Estimated by a model fitted to DFT

At the surrogate hybrid DFT (HSE06) level, a pair made of Ag replacing Ga and a missing Ga atom (AgGa–VGa) in zinc-blende gallium antimonide shows a complex binding energy (Ag(Ga)′ + V(Ga)′′ ⇌ (Ag(Ga)–V(Ga))′′′, > 0 is attractive) of 0.12 eV.
At the ML-hybrid DFT (HSE06) level, B on Si's site next to Na on Si's site in alpha-quartz SiO2 in P3221 (remark: shallow levels aren't counted) shows an E(0/−1) - E_VBM of 2.25 eV.